Estimates, from a fitted model

For each compound: ML-estimated fundamental band gap [eV]; ML-estimated highest phonon frequency [cm⁻¹]; ML-estimated shear modulus G [GPa]
Al5Ge3N0.25Sb0.75 | 0.78, 470, 35.2
KTiSbO5 | 3.21, 910, 51
GaH15Y5Cl3 | 2.93, 1800, 28.2
AlC$_{2}$H$_{6}$TeI$_{3}$ | 2.59, 2800, 5.1
YbNdS$_{3}$ | 1.79, 320, 35.8
CsAsCSe | 2.59, 1400, 5.4
Na$_{0.75}$Li$_{0.25}$IO$_{3}$ | 4.35, 810, 18.0
EuN5Si3 | 2.69, 1100, 107